Learned estimates of DFT results for materials that may not exist (not calculations).

Task: estimate the ML-r²SCAN, from the Fermi surface result for MnGa2 (No. 225).
Answer: ⟨ħω_p⟩ 5.42 eV

Q: What does ML-r²SCAN give for Dy4IrAg3 (No. 123)?
A: The free-carrier plasma frequency is 4.76 eV.

Q: What does ML-r²SCAN give for HfAuZn (P-62m)?
A: The free-carrier plasma frequency is 3.16 eV.

Task: estimate the ML-r²SCAN result for Ca4AuC2Zn (P-6m2).
Answer: free-carrier plasma frequency 2.94 eV